All values below are estimates from a machine-learned model of what the named method would give, not calculations or measurements. Some random noise has been added.

ML-DFT (r2SCAN) | the amorphous Ga₀.₉Al₀.₁O₁.₅/Si(100) interface with Sn at a site normally held by Si (remark: an idealized interface; a learned potential made the glass) | dopant segregation energy | -0.32 eV
System: an interstitial Pd atom at the Ge(111) face beneath a layer of Ag (remark: an idealized interface); functional: ML-DFT (r2SCAN); energy of segregation (dopant at the optimal interface site minus dopant in the semiconductor): -1.2 eV.
If you need the total binding energy (fully separated minus clustered, neutral charge states throughout) for a vacant site bordered by one Ge and three Be in substitutional positions in Si-I, ML-hybrid DFT (HSE06) gives 5.5 eV.
The ML-hybrid DFT (HSE06) value of the binding energy (positive if they attract) (between neutral defects) for Br_C-Ptᵢ in 3C-silicon carbide (F4̄3m) is 1.5 eV.
The ML-hybrid DFT (HSE06) prediction for the E_bind for neutral pair from neutral constituents (positive = bound) of cadmium on the silicon site neighboring gold on the silicon site (Cd_Si–Au_Si) in zincblende SiGe (F-43m, an ordered alloy) is about 0.25 eV.
ML-DFT (r2SCAN) predicts the best-site segregation energy for C at a site normally held by Ge at the interface that Ge(100) forms with LaSi₂ (remark: an idealized interface) to be -1.53 eV.
We report the ML-hybrid DFT (HSE06) total vacancy-dopant binding energy for a vacancy whose nearest neighbours include two C in diamond cubic Si (Fd-3m) (remark: all defects neutral) as about 1.0 eV.
If you need the segregation energy for an interstitial Al atom at the Nb₆C₅/Si(111) interface (remark: an idealized interface), ML-DFT (r2SCAN) gives -2.9 eV.
As for the Ta_Ge-O_Ge associate in Ge (germanium), the pair binding energy (neutral pair from neutral constituents, isolated defects minus complex) with ML-hybrid DFT (HSE06) comes out at 3.0 eV.
Modelling an interstitial Pd atom located at the Ge(110)/Cu boundary (remark: an idealized interface) with ML-DFT (r2SCAN), one finds that the segregation energy (final minus initial energy as the dopant leaves the semiconductor interior for the best interface site) is -1.3 eV.
This section concerns the CuAu(101)/TiSi(210) (FeB structure) interface with Cl at 13.1 atoms per nm² (remark: this method has passed no lab check, and failed one on pairs that react), whose relaxed work of separation in ML-r2SCAN+rVV10 is 1.7 J/m2.
For a film of Mo(110) on ZrO₂(210) (polar orthorhombic hafnia structure) with 0.50 ML of Cl at the interface (remark: this method failed a lab check: a work of adhesion's change between two substrates), the ML-r2SCAN+rVV10 work of separation is 0.3 J/m2.
According to ML-hybrid DFT (HSE06), the complex binding energy (positive = bound) for neutral pair from neutral constituents for a vacancy of O next to interstitial W in rhombohedral LaAlO3 (R-3c) equals 2.9 eV.
If ML-hybrid DFT (HSE06) is used for a substitutional Co impurity neighboring a Li interstitial defect in diamond-cubic germanium, the resulting complex binding energy (positive if bound) for neutral defects is 1.3 eV.
This section concerns a film of TiN(001) on NiGe(111) (MnP structure) with 11.0 atoms of C per square nanometre at the interface (remark: not checked against measurements), whose separation energy per unit area (after relaxation, impurity kept on the side that minimizes the energy) in ML-DFT (r2SCAN) is 0.5 J/m2.
